At the ML-HSE06 hybrid DFT level, the (001) surface of Ca2Ru2O7 (P21) (from the bulk band edges) shows an ionization energy of 6.32 eV.
According to ML-r2SCAN meta-GGA, the (10-1) surface of ScCa₂SbO₆ (P2₁/c) (from the bulk band edges) has an ionization energy of 6.73 eV.
At the ML-r2SCAN meta-GGA level, the (112) surface of UO₃ (P4/nmm) (from the bulk band edges) shows an ionization energy of 7.28 eV.
At the ML-r2SCAN meta-GGA level, the (10-1) surface of CuHf₂O₁₀N₂ (P2₁/c) (from the bulk band edges) shows an ionization energy of 7.10 eV.
According to ML-HSE06 hybrid DFT, the (01-1) surface of Ga₃AlSr₄Sb₄O₂₀ (P-1) (from the bulk band edges) has an ionization energy of 7.66 eV.
At the ML-r2SCAN+U level, the (10-12) surface of VMg₂Tl₃F₉ (P-3m1) (from the bulk band edges) shows an ionization energy of 3.86 eV.
At the ML-HSE06 hybrid DFT level, the (102) surface of Cs₃TeF₈ (I-42m) (from the bulk band edges) shows an ionization energy of 6.31 eV.
According to ML-r2SCAN+U, the (12-32) surface of MoCrF₆ (R-3) (from the bulk band edges) has an ionization energy of 7.30 eV.